Estimated by a model fitted to DFT

Formula & Functional & Remark & Result \\
\hline
Al3Sc(111) on RuO2(110) (rutile structure) & ML-predicted r2SCAN+rVV10 & this method has passed no lab check, and failed one on pairs that react & work of interfacial separation per unit area 4.2 J/m^2 \\
Im-3m Fe(100) on Cmcm Y3Ge4(001) & ML-predicted r2SCAN+rVV10 & - & interface separation energy 2.9 J/m^2 \\
P-3m1 SiTe2(10-10) on P41212 TeO2(110) & ML-predicted r2SCAN+rVV10 & this method failed a lab check: work of separation & interface separation energy 0.3 J/m^2 \\
Im-3m Mo(110) on Pnma GdGaO3(001) & ML-predicted r2SCAN+rVV10 & this method failed a lab check: work of separation & interface separation energy 2.5 J/m^2 \\
P41212 Ti5Si4(001) on P-3m1 BaMg2Bi2(10-11) & ML-predicted r2SCAN+rVV10 & this method failed a lab check: work of separation & interface separation energy 1.3 J/m^2 \\
P63/mmc Nb2GaC(0001) on Fd-3m LiGa(111) & ML-predicted r2SCAN+rVV10 & - & interface separation energy 2.3 J/m^2 \\
Pm-3m TiRu(100) on P4/mbm Nb3B2(110) & ML-predicted r2SCAN+rVV10 & - & interface separation energy 4.9 J/m^2 \\
TaN-ended ε-TaN-type TaN(11−21) covered by Na(110) & ML-predicted r2SCAN+rVV10 & this method has passed no lab check, and failed one on pairs that react & work of interfacial separation per unit area 1.2 J/m^2 \\